Q: What does ML-r2SCAN give for AgSrP2O7 in #14?
A: The energy of formation is -2.31 eV/atom.

Q: What does ML-r2SCAN give for the (101) surface plane of Ru18AgAl2Ta15 in #4?
A: The work function is 4.38 eV.

Task: estimate the ML model of the study of a defect (r2SCAN, against HSE06's band edges) result for the Co interstitial (Co_i) in BeAg2SiS4 in #82 (remark: further charges may be stable).
Answer: defect's formation energy in mid-gap, under the growth that favours it 2.49 eV

Q: What does ML-r2SCAN+rVV10 give for amorphous La82Nb18 oxide (remark: a learned potential made the glass)?
A: The formation energy is -3.58 eV/atom.